README: all listed values are machine-learned estimates of what the stated method would give and should not be cited as calculations or measurements. Some random noise has been added.

Our ML-predicted HSE06 estimate of the incremental interstitial binding energy for the defect in Ge (Fd-3m) made by adding a single Ti interstitial to a vacant site bordered by three Mg in substitutional positions (remark: all defects neutral) is 2.6 eV.
Note that the ML-predicted r2SCAN+rVV10 relaxed separation work (lower of the values for leaving the impurity on the film or on the substrate) for an interface holding 6.1e14 H atoms per square centimetre between Nb(110) and orthorhombic perovskite-type LaScO3(010) (remark: this method failed a lab check: a work of adhesion's change between two substrates) is about 1.94 J/m2.
Turning to Fe at an interstitial site placed at the PdCoO2-on-Si(111) interface (remark: an idealized interface), the ML-predicted r2SCAN bulk-to-interface segregation energy amounts to about -0.6 eV.
In the case of wurtzite BeO containing the N_i defect and an interstitial vanadium atom as nearest neighbours, the defect binding energy (pair and separate parts all uncharged, positive means bound) from ML-predicted HSE06 is 6.1 eV.
In the ML-predicted HSE06 description of one Ca atom in place of a host Ge atom paired with an interstitial S atom at nearest-neighbour distance in germanium, the defect-pair binding energy (all species neutral, positive for attraction) is 2.0 eV.
